Surrogate-model predictions for materials that may not exist (not calculations).

Q: What does ML-DFT (r2SCAN) give for monoclinic GeS₂ [Cc]?
A: The εs is 7.4.

Q: What does ML-r2SCAN with HSE06 band edges give for Re on W's site in BaWO4 [I41/a] (remark: further charges may be stable)?
A: The charge-state transition level (0/-1) referenced to the VBM is 5.03 eV.

Task: estimate the ML-r2SCAN with HSE06 band edges result for the K vacancy in tetragonal URaKO₄ [I4mm] (remark: further charges may be stable).
Answer: charge-state transition level (0/-1) referenced to the VBM 0.87 eV

Task: estimate the ML-r2SCAN+rVV10 result for BL CdSeO₃(H₂O) (remark: this method failed a lab check).
Answer: work of separation 0.256 J/m^2

Task: estimate the ML-r2SCAN+U result for rhombohedral P₂Cr₃O₁₂ [R3̄].
Answer: shear elastic modulus 42.0 GPa

Q: What does ML-r2SCAN+rVV10 give for amorphous Ag65Si19Nb16 oxide (remark: a learned potential made the glass)?
A: The modulus of elasticity in tension is 61 GPa.

Q: What does ML-BEEF-vdW, on RPBE's structures give for an orthorhombic ordered Ba₂.₅Ca₀.₅TaFe(010) slab [Cmmm]?
A: The ΔE_ads of N* (DFT, BEEF-vdW) is -1.17 eV.

Task: estimate the ML-r2SCAN+rVV10 with HSE06 band edges result for FeAl₃Si₂(001) on a BaSnO₃(100) substrate (remark: this method failed a lab check).
Answer: ΦBn -0.82 eV

Task: estimate the ML-r2SCAN with HSE06 band edges result for Sc on O's site in Sr2AgWO6 [C2/m] (in the growth that favours it most) (remark: further charges may be stable).
Answer: formation energy for EF in the middle of the band gap 4.78 eV

Task: estimate the ML-r2SCANh result for Ba3Sn14B14O43 [Cmc21].
Answer: formation enthalpy -2.21 eV/atom

Q: What does ML-r2SCAN with HSE06's shift give for amorphous Ba54Al25Ta21 oxide (remark: a learned potential made the glass; this method failed a lab check)?
A: The estimated Tauc-plot optical bandgap is 5.10 eV.

Task: estimate the ML-DFT (r2SCAN) result for the (100) surface of NCo2BC [Cmcm].
Answer: surface formation energy 1.39 J/m^2